Machine-learning estimates, not calculations

Compound  Space group  Case  Functional  Result
cubic BN  F$\bar{4}$3m  P$_\text{N}$-Be$_\text{B}$  surrogate HSE06 hybrid DFT  binding energy (positive if they attract) (Be_B(-1) + P_N(+2) + 2 h⁺ → Be_B–P_N(+3)) 2.18 eV
α-Ge  -  C$_\text{i}$-Al$_\text{Ge}$  ML-estimated HSE06 hybrid DFT  binding energy (positive if they attract) (Al_Ge(-1) + C_i(+1) → Al_Ge–C_i(0)) 0.9 eV